ML-r²SCAN predicts that rhombohedral Au2 Ca3 Mn7 (R-3m) has an enthalpy of formation of -0.14 eV atom⁻¹.
ML-HSE predicts that monoclinic Li4 Na1 O5 Ta1 (C2/m) has an enthalpy of formation of -2.34 eV atom⁻¹.